Estimated by a model fitted to DFT

{"formula": "SrPd2(100)/YAg(100) junction", "xc": "surrogate r2SCAN+rVV10", "work of interfacial separation [J/m^2]": 2.8}
{"formula": "Ca(001) deposited on LiGaO2(010)", "xc": "surrogate r2SCAN+rVV10", "remark": "this method failed a lab check: a work of adhesion's change between two substrates", "work of separation (WoS) [J/m^2]": 2.1}
{"formula": "Pm-3m Ti3InN(110) on I-42d AgInSe2(110)", "xc": "surrogate r2SCAN+rVV10", "remark": "this method failed a lab check: work of separation", "work of interfacial separation [J/m^2]": 2.8}
{"formula": "Rh(111) deposited on Li2SiO3(100)", "xc": "surrogate r2SCAN+rVV10", "remark": "this method failed a lab check: a work of adhesion's change between two substrates", "work of separation (WoS) [J/m^2]": 0.7}
{"formula": "Co2Si(100)/Ti2AlN(0001) junction", "xc": "surrogate r2SCAN+rVV10", "work of interfacial separation [J/m^2]": 5.4}
{"formula": "Ga(111)/GaAs(100) junction", "xc": "surrogate r2SCAN+rVV10", "remark": "this method failed a lab check: work of separation", "work of interfacial separation [J/m^2]": 1.3}
{"formula": "Pbcn Mo2C(010) on I4/mcm Nb5Ge3(110)", "xc": "surrogate r2SCAN+rVV10", "work of interfacial separation [J/m^2]": 4.8}
{"formula": "Fm-3m Au(110) on I4/m Nb5Se4(100)", "xc": "surrogate r2SCAN+rVV10", "work of interfacial separation [J/m^2]": 1.4}
{"formula": "P63/mcm Zr5Ge3(10-10) on P63/mmc Zr(0001)", "xc": "surrogate r2SCAN+rVV10", "work of interfacial separation [J/m^2]": 3.6}
{"formula": "Mg2Si(110)/YTaO4(001) junction", "xc": "surrogate r2SCAN+rVV10", "work of interfacial separation [J/m^2]": 1.1}
{"formula": "TiRe(111)/InSe(0001) (P63/mmc) junction", "xc": "surrogate r2SCAN+rVV10", "remark": "this method failed a lab check: work of separation", "work of interfacial separation [J/m^2]": 2}
{"formula": "Ru2Si(100)/ScF3(110) junction", "xc": "surrogate r2SCAN+rVV10", "remark": "this method failed a lab check: work of separation", "work of interfacial separation [J/m^2]": 0.6}
{"formula": "TaSi2(0001)/hexagonal CdS(0001)B junction", "xc": "surrogate r2SCAN+rVV10", "remark": "this method failed a lab check: work of separation", "work of interfacial separation [J/m^2]": 1.5}
{"formula": "KHgF3(110)/BeF2(10-11) junction", "xc": "surrogate r2SCAN+rVV10", "work of interfacial separation [J/m^2]": 1.2}
{"formula": "YbHg(110)/Y2BiO2(103) junction", "xc": "surrogate r2SCAN+rVV10", "work of interfacial separation [J/m^2]": 1.4}
{"formula": "K2Se3(110)/cubic ZnS(111)B junction", "xc": "surrogate r2SCAN+rVV10", "work of interfacial separation [J/m^2]": 0.8}